| formula | symmetry | method | result |
|---|---|---|---|
| rhombohedral Y8SiC | #166 | ML-r2SCAN, quasi-harmonic to first order | mean linear thermal expansion coefficient at 300 K from r2SCAN 9.0 ×10⁻⁶ K⁻¹ |
| tetragonal TaNbB | #129 | ML-r2SCAN, quasi-harmonic to first order | mean linear thermal expansion coefficient at 300 K from r2SCAN 5.3 ×10⁻⁶ K⁻¹ |
| triclinic Cs3Sm3In4H3Pd6 | #2 | ML-r2SCAN, quasi-harmonic to first order | mean linear thermal expansion coefficient at 300 K from r2SCAN 19.6 ×10⁻⁶ K⁻¹ |
| Y4AgHg3 | I4/mmm | ML-r2SCAN, quasi-harmonic to first order | mean linear thermal expansion coefficient at 300 K from r2SCAN 13.9 ×10⁻⁶ K⁻¹ |
| monoclinic LaY2C4 | #12 | ML-r2SCAN | orientation-averaged linear expansion coefficient α(300 K) 8.7 ×10⁻⁶ K⁻¹ |
| cubic Sr3SnN | #221 | ML-r2SCAN | orientation-averaged linear expansion coefficient α(300 K) 13.4 ×10⁻⁶ K⁻¹ |
| orthorhombic Ca2NiZn | #38 | ML-r2SCAN, quasi-harmonic to first order | mean linear thermal expansion coefficient at 300 K from r2SCAN 16.7 ×10⁻⁶ K⁻¹ |
| tetragonal Sn2GeSi | #129 | ML-r2SCAN, quasi-harmonic to first order | mean linear thermal expansion coefficient at 300 K from r2SCAN 7.4 ×10⁻⁶ K⁻¹ |